Estimates, from a fitted model

For each compound: ML-estimated energy gap [electron volts]; ML-estimated bulk modulus [GPa]
CsY0.96Sc0.04HgSe3 2.47 28.8
ZnAg2S2 1.68 65
Ga₃Cd₂Cu₃S₈ 2.18 77
Ag₂Cd₃Si₂Se₈ (space group I4̄3d, cubic) 2.08 45.6
In₄NaNdS₈ 1.99 62
barium thioaluminate 5.01 37.6
Ga₃Zn₂CsO₇ 3.91 88
RbZnSbSe₂.₈₈O₀.₁₂ (space group Cmcm, orthorhombic) 1.78 20.3
SnS₀.₉₅Se₀.₀₅ 1.10 34.5
Y3Sb0.6P0.4O7 5.04 156
BiSbS₀.₁₅Te₀.₈₅Se₂ 0.32 41.7
PbFe₆Ba₃Se₁₁ 0.44 31.3
Rb₂Bi₈Se₁₂.₉S₀.₁ 0.51 31.9
Ga₀.₉₈Al₀.₀₂Se 2.12 32.2
Li₃Sb₀.₆₇V₀.₃₃B₀.₀₅₉O₄.₀₈₉ 3.54 89
AgCe₂KSe₄ (space group Cmcm, orthorhombic) 1.63 40.7
ScAgCdSe₃ 1.50 56
Bi₂ZnSr₂O₆ 2.84 73
K2TiAg2S4 2.29 27.5
BiCrTeSe₂ 0.22 41.1
Nd₅N₂Cl₉ 3.88 53
Sn0.85Ge0.15H6C2S 3.72 8.0
Ga₅Hg₄LiSe₁₂ 1.76 38.3
Si3WCu6O14 2.71 108
NdKO₂ 5.07 76
GaP₀.₇Sb₀.₃ 1.71 78
Pr₂K₃Sb₃ 0.75 27.7
Sr₁.₃₉ScCa₀.₆₁NbO₆ (space group P2₁/c, monoclinic) 3.87 152
Cl₆Na₃Sm 6.00 20.4
CdZnSi2As4 1.74 75
Cd2Re0.05Os1.95O7 (space group Fd-3m) 0.11 188
La₄KCs₁₁Cl₂₄ 6.56 15.1